formula	method	remark	conduction band discontinuity ΔEc (positive if higher in β-Al1.5Ga0.5O3) [eV]
β-Al1.25In0.25Ga0.5O3–β-Ga0.5Al1.5O3 heterointerface, coherently strained to (010)-oriented β-Al0.5Ga1.5O3	an ML model of a dielectric-dependent hybrid+SOC	this method failed a lab check	0.8